Estimated by a model fitted to DFT

BN (#216), Hf_B–W_B pair by estimated HSE06 => binding energy E_b (> 0 is attractive) for Hf_B^0 + W_B^0 -> (Hf_B–W_B)^0 2.05 eV
CuAu-I ordered InGaAs2 (#115), Te_As–Ti_In pair, atomically ordered alloy by surrogate HSE06 => binding energy E_b (> 0 is attractive) for Te_As^+ + Ti_In^+ -> (Te_As–Ti_In)^2+ -0.37 eV